Properties predicted by machine learning (not simulated directly):

[ML-r2SCAN+rVV10] Cs5CuBi2(010) slab (P-1), from the bulk band edges: ionization potential (IP) = 1.84 eV
[ML-r2SCAN+U] TiP3O9 (titanium(III) metaphosphate) (Cc), (33-1) surface plane, from the bulk band edges: ionization potential (IP) = 6.74 eV
[ML-HSE06 hybrid DFT] Sr3In2As4(110) slab (C2/m), from the bulk band edges: ionization potential (IP) = 3.53 eV
[ML-r2SCAN meta-GGA] BPH30C38(031) slab (P-1), from the bulk band edges: ionization potential (IP) = 5.24 eV